formula	space group	system	functional	ionization energy [eV]
tetragonal AgIn5Te8 (silver indium telluride)	P-42m	(1 0 2) surface, from the bulk band edges	ML-r2SCAN+rVV10	5.34
orthorhombic SrNiF4 (strontium nickel fluoride)	Cmc21	(3 1 0) surface, from the bulk band edges	ML-r2SCAN+U	7.34
orthorhombic Sr2ZnTiS5 (strontium zinc titanium sulfide)	Cmc21	(1 0 0) surface, from the bulk band edges	ML-HSE06	5.56
trigonal MgSbAsO6 (11-22) surface	P-31c	from the bulk band edges	ML-r2SCAN	8.35
Ga2Te5	C2/m	(131) surface, from the bulk band edges	ML-HSE06	5.22
tetragonal SrSnN2 (strontium tin nitride)	I-42d	(1 0 2) surface, from the bulk band edges	ML-HSE06	4.25
monoclinic discandium trisulfide (Sc2S3)	C2/m	(1 0 -1) surface, from the bulk band edges	ML-r2SCAN+rVV10	5.88
tetragonal lanthanum iron oxyarsenide (1 0 0) surface	-	from the bulk band edges	ML-HSE06	3.84
Zn2TeSe	R3m	(11-20) surface, from the bulk band edges	ML-HSE06	5.56
orthorhombic NbAg3Te2Se2 (1 1 0) surface	Cmm2	from the bulk band edges	ML-r2SCAN+rVV10	4.34
monoclinic SrGeAs2S4O4 (1 1 2) surface	C2/m	from the bulk band edges	ML-HSE06	6.88
orthorhombic K2CuTaSe4 (potassium copper tantalum selenide)	Fddd	(3 1 1) surface, from the bulk band edges	ML-r2SCAN	4.93
orthorhombic distrontium titanate (Sr2TiO4)	Fddd	(0 0 1) surface, from the bulk band edges	ML-HSE06	7.25
orthorhombic FeCu4BiPbS6 (1 1 0) surface	Pmc21	from the bulk band edges	ML-r2SCAN+rVV10	5.07
monoclinic Bi2Ru3O9 (1 0 -1) surface	P21/c	from the bulk band edges	ML-r2SCAN	4.79
triclinic V2CuNa2CdO8 (0 0 1) surface	P-1	from the bulk band edges	ML-HSE06	7.08